amorphous Hf37Te25Ni23Ti15 oxide; ML-r2SCAN+rVV10 (remark: a learned potential made the glass); formation energy per atom (E_form) -2.64 eV atom⁻¹
a-SiBaLaAlON (30.3 at.% Si, 4.1 at.% Ba, 1.5 at.% La, 1.1 at.% Al, 52.4 at.% O and 10.7 at.% N); ML-r2SCAN+rVV10 (remark: a learned potential made the glass); formation energy per atom (E_form) -2.70 eV atom⁻¹
amorphous strontium zirconium silicon oxide (Zr/(Sr+Zr+Si) = 0.11, Si/(Sr+Zr+Si) = 0.07); ML-r2SCAN+rVV10 (remark: a learned potential made the glass); formation energy per atom (E_form) -3.14 eV atom⁻¹
amorphous tantalum yttrium oxide (Y/(Ta+Y) = 0.1); ML-r2SCAN+rVV10 (remark: a learned potential made the glass); formation energy per atom (E_form) -3.11 eV atom⁻¹
amorphous tin silicon gallium oxide (Si/(Sn+Si+Ga) = 0.22, Ga/(Sn+Si+Ga) = 0.11); ML-r2SCAN+rVV10 (remark: a learned potential made the glass); formation energy per atom (E_form) -1.99 eV atom⁻¹
amorphous Ge23Se77; ML-r2SCAN+rVV10 (remark: a learned potential made the glass); formation energy per atom (E_form) -0.12 eV atom⁻¹
a-SiAlON (23.4 at.% Si, 14.4 at.% Al, 49.8 at.% O and 12.4 at.% N); ML-r2SCAN+rVV10 (remark: a learned potential made the glass); formation energy per atom (E_form) -2.60 eV atom⁻¹
a-Co–Si (12 at.% Co and 88 at.% Si, 2.364 g/cm3); ML-r2SCAN+rVV10 (remark: a learned potential made the glass); formation energy per atom (E_form) 0.18 eV atom⁻¹
Fe–Hf–B amorphous alloy (72 at.% Fe, 11 at.% Hf and 17 at.% B); ML-DFT-r2SCAN (remark: a learned potential made the glass); formation energy per atom (E_form) -0.01 eV atom⁻¹
amorphous silicon calcium aluminum oxide (Ca/(Si+Ca+Al) = 0.28, Al/(Si+Ca+Al) = 0.18); ML-r2SCAN+rVV10 (remark: a learned potential made the glass); formation energy per atom (E_form) -3.16 eV atom⁻¹
a-Ta–B–N (32 at.% Ta, 28 at.% B and 40 at.% N); ML-DFT-r2SCAN (remark: a learned potential made the glass); formation energy per atom (E_form) -0.78 eV atom⁻¹
a-In–Ag–Te–Se (4 at.% In, 3 at.% Ag, 52 at.% Te and 41 at.% Se); ML-r2SCAN+rVV10 (remark: a learned potential made the glass); formation energy per atom (E_form) 0.05 eV atom⁻¹
a-Ge–Te–Se (15 at.% Ge, 58 at.% Te and 27 at.% Se); ML-r2SCAN+rVV10 (remark: a learned potential made the glass); formation energy per atom (E_form) 0.01 eV atom⁻¹
a-In–Si–Se (22 at.% In, 10 at.% Si and 68 at.% Se); ML-r2SCAN+rVV10 (remark: a learned potential made the glass); formation energy per atom (E_form) -0.43 eV atom⁻¹
amorphous Ni59Al23Ti12Zn6 oxide; ML-r2SCAN+rVV10 (remark: a learned potential made the glass); formation energy per atom (E_form) -2.27 eV atom⁻¹
amorphous Si38Ga32Lu30 oxide; ML-r2SCAN+rVV10 (remark: a learned potential made the glass); formation energy per atom (E_form) -2.89 eV atom⁻¹
amorphous tin silicon indium oxide (Si/(Sn+Si+In) = 0.33, In/(Sn+Si+In) = 0.26); ML-r2SCAN+rVV10 (remark: a learned potential made the glass); formation energy per atom (E_form) -2.14 eV atom⁻¹
amorphous Ge69Ti24Nb7 oxide; ML-r2SCAN+rVV10 (remark: a learned potential made the glass); formation energy per atom (E_form) -2.16 eV atom⁻¹
a-Ge–Sb–Te (3 at.% Ge, 12 at.% Sb and 85 at.% Te); ML-r2SCAN+rVV10 (remark: a learned potential made the glass); formation energy per atom (E_form) 0.09 eV atom⁻¹
amorphous Zr68Ca22Mo5W5; ML-DFT-r2SCAN (remark: a learned potential made the glass); formation energy per atom (E_form) 0.25 eV atom⁻¹
amorphous hafnium zirconium silicon oxide (Hf0.49Zr0.31Si0.2O2); ML-r2SCAN+rVV10 (remark: a learned potential made the glass); formation energy per atom (E_form) -3.54 eV atom⁻¹
amorphous zirconium phosphorus silicon hafnium oxide (P/(Zr+P+Si+Hf) = 0.36, Si/(Zr+P+Si+Hf) = 0.1, Hf/(Zr+P+Si+Hf) = 0.09); ML-r2SCAN+rVV10 (remark: a learned potential made the glass); formation energy per atom (E_form) -3.16 eV atom⁻¹
a-As–Te–S (31 at.% As, 15 at.% Te and 54 at.% S); ML-r2SCAN+rVV10 (remark: a learned potential made the glass); formation energy per atom (E_form) 0.00 eV atom⁻¹
amorphous Ti61Zr21Al18; ML-DFT-r2SCAN (remark: a learned potential made the glass); formation energy per atom (E_form) -0.05 eV atom⁻¹